Approximate values from a learned model for known or invented materials (not calculations)

Ca12Al4As9P3 [Cmce] by ML-r2SCAN+rVV10 → elastic constant (C13) 33 GPa